Properties predicted by machine learning for known or invented materials (not first-principles results).

- Li2Zn(CO3)2 in R-3, (20-25) surface: ML-r²SCAN+rVV10 VBM depth below vacuum 6.29 eV
- BaZnTaF7 in P21/c, (10-2) face: ML-r²SCAN+rVV10 VBM depth below vacuum 3.88 eV
- CdO2 (cadmium peroxide) in I4/mmm, (001) face: ML-r²SCAN VBM depth below vacuum 5.27 eV
- Be2PoTe in R3m, (10-11) face: ML-r²SCAN+rVV10 VBM depth below vacuum 5.13 eV
- Sr3Y2UP6 in C2/m, (51-2) face: ML-r²SCAN VBM depth below vacuum 3.98 eV
- CuAlGeSe4 in I-4, (102) face: ML-r²SCAN VBM depth below vacuum 5.56 eV
- Mg2Sc2O5 in Pbam, (010) face: ML-r²SCAN VBM depth below vacuum 6.00 eV
- NaBe4P3 in P4/mmm, (001) face: ML-r²SCAN VBM depth below vacuum 2.37 eV
- BiScMoO6 in P-31c, (10-10) surface: ML-r²SCAN VBM depth below vacuum 6.12 eV
- ZrBeO3 in R-3c, (01-12) surface: ML-r²SCAN VBM depth below vacuum 7.07 eV
- HgZn3P4O14 in R-3m, (11-20) face: ML-r²SCAN VBM depth below vacuum 7.41 eV
- SrMnS2 in R-3m, (10-14) surface: ML-r²SCAN+rVV10 VBM depth below vacuum 4.16 eV
- Rb2BaPu3O12 in R-3m, (10-11) face: ML-r²SCAN VBM depth below vacuum 5.09 eV
- HoNbO3 in P21, (012) face: ML-r²SCAN+U (remark: 4f levels left out) VBM depth below vacuum 3.80 eV
- Tl2Sb2O(PO4)2 in P21/c, (010) face: ML-GGA-PBEsol VBM depth below vacuum 5.87 eV
- Bi8VSi7O28 in P1, (110) face: ML-r²SCAN VBM depth below vacuum 4.90 eV
- BeCdGe2As4 in I-4, (100) face: ML-r²SCAN VBM depth below vacuum 5.01 eV
- Ca2EuI6 in R-3m, (0001) face: ML-r²SCAN+rVV10 VBM depth below vacuum 4.22 eV
- ZrHfO4 in I41/a, (110) surface: ML-r²SCAN+rVV10 VBM depth below vacuum 6.91 eV
- ScGaO3 in Pmc21, (110) surface: ML-r²SCAN VBM depth below vacuum 6.77 eV
- Ba3MoN4 in Pbca, (131) face: ML-r²SCAN VBM depth below vacuum 2.35 eV
- Ba2SnRuO6 in C2/m, (201) face: ML-r²SCAN VBM depth below vacuum 3.64 eV
- Li2La3SbO8 in R-3m, (01-12) face: ML-r²SCAN VBM depth below vacuum 4.74 eV
- Sr2Ca3P4 in P21/c, (101) face: ML-r²SCAN VBM depth below vacuum 2.92 eV
- HgSiO3 in C2/m, (001) face: ML-r²SCAN+U+rVV10 VBM depth below vacuum 6.74 eV
- Se5O4F22 in I41/a, (001) surface: ML-r²SCAN+rVV10 VBM depth below vacuum 10.27 eV
- In3AsSe3 in Cm, (010) face: ML-r²SCAN+rVV10 VBM depth below vacuum 5.63 eV
- TlPbZrSbO6 in Aem2, (100) face: ML-r²SCAN VBM depth below vacuum 5.60 eV
- Y3AlO6 in Pnnm, (010) face: ML-r²SCAN VBM depth below vacuum 5.75 eV
- Na5HoS4 in P2/m, (001) face: ML-r²SCAN (remark: 4f levels left out) VBM depth below vacuum 3.45 eV
- Ruddlesden–Popper Sr3Zr2O7 in Cmc21, (100) face: ML-r²SCAN+rVV10 VBM depth below vacuum 4.43 eV
- Cs2Mg2CdTe4 in Ibam, (130) face: ML-r²SCAN VBM depth below vacuum 4.54 eV